Within ML-r2SCAN+rVV10, CsUPo2 [P63/mmc] is found to have an atomisation energy per atom of 3.81 eV/atom.
Within ML-r2SCAN, orthorhombic Ni₂CsH₄F₃ [Cmcm] is found to have a r2SCAN band gap before spin-orbit correction of 0.68 eV.
Within ML-r2SCAN, Ba2Ni3Ga5 [Ibam] is found to have a ρ of 6.65 g/cc.
MgHgCd2S4 [I-42m] (at 300 K) was studied in ML-r2SCAN+rVV10, where its anharmonic linewidth/frequency (heat-capacity-weighted, %) equals 2.51.